Machine-learning estimates for materials that may not exist (not calculations)

According to ML-r²SCAN, hexagonal Pd6SiP2 [No. 189] has an interband ε2 (0.75 eV) of 30.

At the ML-r²SCAN level, monoclinic Mo2YBr2Cl7 [No. 10] shows a Young's modulus of 19 GPa.